Approximate values from a learned model for materials that may not exist (not simulated directly)

NaAg2OsBr8 (P2/m)
functional: ML-r2SCAN+rVV10
plasma frequency: 1.30 eV

HfZrMnB2 (P4/mmm)
functional: ML-r²SCAN
plasma frequency: 3.16 eV